According to an ML model of a learned potential, non-crystalline tellurium titanium scandium oxynitride (Ti/(Te+Ti+Sc) = 0.19, Sc/(Te+Ti+Sc) = 0.08, N/(N+O) = 0.1) has a dens. of 4.55 g/cm3.
At the ML model of a learned potential level, non-crystalline Y0.39Si0.34Mg0.2Ta0.07O1.64 shows a dens. of 4.25 g/cm3.
At the ML model of a learned potential level, non-crystalline Se0.45As0.43Ge0.12 shows a dens. of 4.26 g/cm3.
According to an ML model of a learned potential, non-crystalline Ba0.41Si0.35Al0.24O1.47 has a dens. of 3.81 g/cm3.